README: all listed values are machine-learned estimates of what the stated method would give and should not be cited as calculations or measurements. Some random noise has been added.

If ML-estimated r²SCAN is used for an interstitial H atom at the Lu (hcp)/Si(110) interface (remark: an idealized interface), the resulting segregation energy (best interface site versus semiconductor bulk, negative values favour pile-up) is about -1.9 eV.
The ML-estimated HSE number for the pairing energy (positive means attraction) for neutral defects of Co_{Ge}–Sᵢ in diamond-cubic germanium is about 0.8 eV.
The table lists the ML-estimated HSE E_bind for neutral pair from neutral constituents (isolated defects minus complex) for the (N_Ge–Sb_Si) defect complex in zinc-blende Si0.5Ge0.5 (alloy with ordered site occupancy) as about 1.83 eV.
When the Fe_i–Ca_Ge center in zinc blende Si0.5Ge0.5 (chemically ordered alloy) is treated with ML-estimated HSE, the Eb (energy cost of separating the pair) for neutral defects is 2.56 eV.
For Cd(Si)-W(Si) in diamond cubic Si, the E_bind for neutral pair from neutral constituents (positive means attraction) at the ML-estimated HSE level of theory is 0.3 eV.
For the pair binding energy (positive if bound) for neutral defects for the P–Sb complex (P_{N}–Sb_{N}) in 2H-aluminium nitride, the ML-estimated HSE value is 1.4 eV.
The predicted binding energy (positive if they attract) (between neutral defects) for the copper–silver complex (Cu_i–Ag_i) in zinc-blende Si0.5Ge0.5 (alloy in an ordered configuration), using ML-estimated HSE, is 0.2 eV.
In this work, the complex binding energy (neutral pair from neutral constituents, isolated defects minus complex) for the complex formed by bismuth at the silicon position and cadmium at the silicon position in zinc-blende SiGe (F-43m, an ordered alloy) at the ML-estimated HSE level is 1.5 eV.
Using ML-estimated HSE, we find that the interstitial trapping energy for an interstitial Co atom attached to a dopant-vacancy complex of composition Si3V in diamond-cubic germanium (remark: all defects neutral) is 4.39 eV.
For Os(0001) bonded to ZrO2-ended BaZrO3(001) with 12.3 atoms/nm² of O in between (remark: not checked against measurements), the ML-estimated r²SCAN impurity-modified work of separation is about 0.37 J/m².
For the binding energy of the complex (isolated defects minus complex) for neutral defects for Ni on Ge's site next to vanadium on Si's site in zinc-blende SiGe (F-43m, an ordered alloy), the ML-estimated HSE value is 2.20 eV.
